Neural-network predictions for materials that may not exist:

Formula	Symmetry	Case	Method	Remark	Result
non-crystalline Hf-Ta-O (cation ratio Hf:Ta = 96:4)	-	-	ML-r²SCAN+rVV10	a learned potential made the glass	energy of formation -3.70 eV atom⁻¹
non-crystalline Si-B-O (cation ratio Si:B = 93:7)	-	-	ML-r²SCAN+rVV10	a learned potential made the glass	mass density 2.17 g/cm3
PtAg2Au2	P-1	(010) surface	ML-DFT-r2SCAN	-	electron work function 4.88 eV
2L-SrCl2O4	-	-	ML-r²SCAN+rVV10	this method failed a lab check	energy per unit area required to separate the layers 0.317 J/m²